# A fitted model's guesses for materials that may not exist

TeO2 (space group C2/c), As on Te's site; ML-HSE06 hybrid DFT (remark: further charges may be stable); transition level ε(0/−) measured down from the CBM 2.74 eV
K₂Se₆U₂V (space group C2/m, monoclinic); ML-r2SCAN+rVV10; energy separation to the next valence band of the same spin 0.052 eV
Sb₃ScSr₃ (space group P2₁/c, monoclinic); ML-r2SCAN+rVV10; Debye temperature TD 199 K
CaS₄Se (space group I4₁/amd, tetragonal); ML-r2SCAN meta-GGA; effective hole mass parallel to the ab plane 1.17 m_e